ML estimates for materials that may not exist (not first-principles results).

Within ML-r2SCAN shifted to the HSE06 gap + spin-orbit coupling, monoclinic SiGeTe3Pb in Pm is found to have a direct absorption onset at α = 10 μm⁻¹ of 1.2 eV.
triclinic Sn4AlCsS10 in P-1 was studied in ML-r2SCAN+rVV10 shifted to the HSE06 gap, where its direct absorption onset at α = 10 μm⁻¹ equals 3.3 eV.
BaTh4(AsO4)6 in C2 was studied in ML-r2SCAN shifted to the HSE06 gap, where its direct absorption onset at α = 10 μm⁻¹ equals 7.0 eV.
Within ML-r2SCAN+rVV10 shifted to the HSE06 gap, trigonal Bi4Y2S9 in P-3c1 is found to have a direct absorption onset at α = 10 μm⁻¹ of 2.7 eV.
Within ML-r2SCAN+U shifted to the HSE06 gap, monoclinic Cu6La12O25 in C2 is found to have a direct absorption onset at α = 10 μm⁻¹ of 1.4 eV.
monoclinic GdTl3S3 in P21/m was studied in ML-r2SCAN+rVV10 shifted to the HSE06 gap, where its direct absorption onset at α = 10 μm⁻¹ equals 2.8 eV.
Within ML-r2SCAN+rVV10 shifted to the HSE06 gap, monoclinic Cu2NaRb3P2 in Pm is found to have a direct absorption onset at α = 10 μm⁻¹ of 2.4 eV.
Ba5(PO4)3Br in P63/m was studied in ML-r2SCAN shifted to the HSE06 gap, where its direct absorption onset at α = 10 μm⁻¹ equals 7.5 eV.
orthorhombic BO in Imm2 was studied in ML-r2SCAN shifted to the HSE06 gap, where its direct absorption onset at α = 10 μm⁻¹ equals 6.1 eV.
triclinic C2PuO10P2 in P-1 was studied in ML-r2SCAN shifted to the HSE06 gap, where its direct absorption onset at α = 10 μm⁻¹ equals 3.9 eV.
triclinic Bi6MgO20Sb4 in P-1 was studied in ML-r2SCAN shifted to the HSE06 gap, where its direct absorption onset at α = 10 μm⁻¹ equals 4.6 eV.
tetragonal PdK2Cl4F2 in I4/mmm was studied in ML-r2SCAN shifted to the HSE06 gap, where its direct absorption onset at α = 10 μm⁻¹ equals 3.4 eV.
monoclinic Ce2PbRb2S6 in C2/m was studied in ML-r2SCAN+rVV10 shifted to the HSE06 gap, where its direct absorption onset at α = 10 μm⁻¹ equals 2.4 eV.
Rb2NaGeF6 in Immm was studied in ML-r2SCAN+U shifted to the HSE06 gap, where its direct absorption onset at α = 10 μm⁻¹ equals 5.4 eV.
Within ML-r2SCAN+U shifted to the HSE06 gap, SrSnSClO6 in P21/c is found to have a direct absorption onset at α = 10 μm⁻¹ of 4.5 eV.
Within ML-r2SCAN shifted to the HSE06 gap, orthorhombic Ag3La2InSe5 in Cmcm is found to have a direct absorption onset at α = 10 μm⁻¹ of 2.5 eV.